ML estimates for materials that may not exist

[ML-r2SCAN with hybrid band edges] GaN channel with a Mg0.3Ba0.7O dielectric (remark: a learned potential made the glass; this method failed a lab check): conduction band offset (CBO, Ba0.7Mg0.3O1 minus GaN) = 1.07 eV
[ML-r2SCAN with hybrid band edges] InGaSb2 channel with a Mg2Nb2O7 dielectric (remark: a learned potential made the glass; this method failed a lab check): conduction band offset (CBO, Mg2Nb2O7 minus InGaSb2) = 2.03 eV